Surrogate-model predictions

crystal & theory & work of separation per unit area [J/m^2] \\
\hline
Fm-3m TiN(100) on P63/mmc Ta4AlC3(0001) & estimated r2SCAN+rVV10 & 2.75 \\
trigonal CaZn$_2$As$_2$ (0001) with an orthorhombic BaCu$_2$Se$_2$ (101) overlayer & estimated r2SCAN+rVV10 & 0.78 \\